Neural-network predictions for possibly hypothetical materials (not first-principles results):

| Formula | Space group | System | Functional | Remark | Result |
|---|---|---|---|---|---|
| Li4VSbO6 | C2 | - | ML-DFT-r2SCAN | - | hole mass 19.4 m_e |
| (0001) Hf3VTe6 surface | P-31m | - | ML-DFT-r2SCAN | - | work function 3.73 eV |
| C7H16FNO4 | P21 | - | ML-r²SCAN+rVV10 | - | mean electron mass 4.3 m_e |
| CaHgZn2Se4 | Pc | - | ML-DFT-r2SCAN | - | energy of formation -0.96 eV/atom |
| junction between PbTi0.25Ge0.75O3 and PbTiO3 on a (001) KTaO3 substrate | - | - | an ML model of a dielectric-dependent hybrid+SOC | this method failed a lab check | electron barrier from the first layer into the second 0.06 eV |
| I-42d CuInS2 (101) with a Fm-3m LaBi (100) overlayer | - | - | ML-r²SCAN+rVV10 | this method failed a lab check | work of separation 0.85 J/m² |
| (010) SrIn surface | Pnma | - | ML-DFT-r2SCAN | - | work function 2.84 eV |
| BaAu4Zn | P2/m | - | ML-DFT-r2SCAN | - | plasma frequency 4.88 eV |
| PdBi2/AlAs (110) | - | - | ML-r²SCAN with HSE06 band edges | this method failed a lab check | electron barrier 0.98 eV |
| Bi14S16(SeS4)5 | C2 | N_S center | ML-r²SCAN with HSE06 band edges | further charges may be stable | transition level above valence band (0/-1) 0.48 eV |
| junction between β-(Al0.25Ga0.75)2O3 and β-AlIn0.5Ga0.5O3 on a (001) β-Al1.5In0.5O3 substrate | - | - | an ML model of a dielectric-dependent hybrid+SOC | this method failed a lab check | electron barrier from the first layer into the second -0.24 eV |
| Ca2AsN3 | Cmc21 | one arsenic and one calcium atom with their lattice sites swapped, charge: 0 | ML-DFT-r2SCAN | - | energy to exchange two nearby atoms 4.29 eV |
| YF3 (001)–Mo (110) interface | - | - | ML-r²SCAN+rVV10 with HSE06 band edges | - | electron barrier 3.73 eV |
| amorphous Si0.76Ta0.24O2.12 | - | - | ML-DFT-HSE06 | a learned potential made the glass | estimated gap with tail states 5.42 eV |
| Na3YbAgRh3Pb6 | Cmcm | - | ML-DFT-r2SCAN | - | energy of formation -0.28 eV/atom |
| (20-1) MgPtSb surface | C2/m | - | ML-DFT-r2SCAN | - | surface energy 0.70 J/m2 |